Machine-learning estimates, not calculations

formula	functional	remark	work of separation [J/m2]
CoSi(110) [P2$_{1}$3] on Hf$_{2}$S(0001) [P6$_{3}$/mmc]	estimated r²SCAN+rVV10	-	4.1
Mo$_{2}$B(101) [I4/mcm] on CaHCl(001) [P4/nmm]	estimated r²SCAN+rVV10	this method failed a lab check: work of separation	0.8